Calculated results with some random noise added

approximate hybrid DFT (HSE06) gives Sb diffusing interstitially in ordered zinc-blende In0.5Ga0.5As (No. 115) (q=+1) (remark: The search reached its limit of time before it had tried every likely hop, so a lower path is likelier than usual) a [1 0 0] migration barrier of 0.96 eV.

approximate hybrid DFT (HSE06) gives He migration by the interstitial mechanism in SiGe (F-43m) (ordered zinc-blende, charge 0) a migration barrier for 3D percolation of 1.11 eV.

approximate DFT (r2SCAN) predicts that Sb diffusing interstitially in wurtzite beryllia (No. 186) (q=-1) has a (0 0 1) in-plane migration barrier of 1.14 eV.

approximate hybrid DFT (HSE06) predicts that C diffusing interstitially in bixbyite scandium(III) oxide (No. 206) (q=+4) has a migration barrier for 3D percolation of 1.58 eV.

approximate DFT (r2SCAN) gives In diffusing interstitially in β-gallia (No. 12) (q=+3) (remark: In r2SCAN a form with the displaced host atom further from the guest, or the host further rearranged, lies up to 0.2 eV below the lowest compact form) a [0 1 0] migration barrier of 1.34 eV.

approximate hybrid DFT (HSE06) predicts that Pt diffusing interstitially in zircon-type ZrSiO4 (No. 141) (q=0) has a [0 0 1] migration barrier of 0.34 eV.

approximate hybrid DFT (HSE06) gives the Ge–vacancy pair moving on the In sublattice in bixbyite indium sesquioxide (No. 206) (q=-2) a migration barrier for 3D percolation of 1.81 eV.

approximate DFT (r2SCAN) gives Hf diffusing interstitially in bixbyite yttrium(III) oxide (No. 206) (q=+4) (remark: r2SCAN's barrier changed by -0.49 eV from the smaller supercell to the larger, so it may not be converged in the cell's size; In r2SCAN a form with the displaced host atom further from the guest, or the host further rearranged, lies up to 0.4 eV below the lowest compact form) a migration barrier for 3D percolation of 2.06 eV.